AgBiAl4Te8 [C2] by ML-r2SCAN+rVV10 and r2SCAN -> band center of the strongest IR absorption 288 cm-1
BaY2F8 [C2/m] by ML-r²SCAN -> band center of the strongest IR absorption 266 cm-1
tetragonal Ba₂CuTeO₆ [I4/m] by ML-r2SCAN and HSE06 -> band center of the strongest IR absorption 504 cm-1
triclinic Tl₂HgS₂ [P1̄] by ML-r²SCAN -> band center of the strongest IR absorption 185 cm-1
tetragonal MgZn₂F₆ [P4₂/mnm] by ML-r²SCAN -> band center of the strongest IR absorption 409 cm-1
monoclinic Na₅TaSe₅ [C2/c] by ML-r²SCAN -> band center of the strongest IR absorption 216 cm-1
monoclinic MgNiP₂O₇ [P2₁/c] by ML-r2SCAN+U and HSE06 -> band center of the strongest IR absorption 1024 cm-1
tetragonal ordered Ba₀.₈Sr₀.₂F₂ [I4/m] by ML-r²SCAN -> band center of the strongest IR absorption 184 cm-1
monoclinic Sr₃In₂Ga₄S₁₂ [P2/c] by ML-r²SCAN -> band center of the strongest IR absorption 266 cm-1
orthorhombic Mn₃SiO₈ [Immm] by ML-r2SCAN+U and HSE06 -> band center of the strongest IR absorption 528 cm-1
tetragonal LaVO₄ [I4₁/amd] by ML-r²SCAN -> band center of the strongest IR absorption 757 cm-1
SeF4 [P212121] by ML-r2SCAN+rVV10 and r2SCAN -> band center of the strongest IR absorption 525 cm-1